Surrogate-model predictions

{"formula": "tetragonal ZrO2", "sg": "P4_2/nmc", "case": "Al_i diffusion, tetragonal, +1 charge state", "xc": "ML-predicted DFT-r2SCAN", "migration barrier [eV]": 1.74}